Properties predicted by machine learning (not first-principles results):

## RuO2/AlN (10-10)
ML-r²SCAN results
interfacial energy: -1.4 J m⁻²

## La4Rh3/Ga2AsP (001)
ML-r²SCAN results
interfacial energy: -1.2 J m⁻²